Values estimated by a neural network for possibly hypothetical materials

We ran ML-r2SCAN+rVV10 with HSE06 band edges on a Co(0001)/KBr(001) (rock salt type) stack and found that its Ec − EF at the interface is 2.26 eV.
When a Rh(001)/KTaO₃(110) (cubic perovskite type) stack is calculated with ML-r2SCAN+rVV10 with HSE06 band edges, the Ec − EF at the interface is 0.15 eV.
When Cu3Au(111) on HfO2(111) (baddeleyite structure) is calculated with ML-r2SCAN+rVV10 with HSE06 band edges, the Ec − EF at the interface is 1.92 eV.
When a Ni(001)/LaAlO₃(101̄4) (rhombohedral perovskite type) stack is calculated with ML-r2SCAN+rVV10 with HSE06 band edges, the Ec − EF at the interface is 1.62 eV.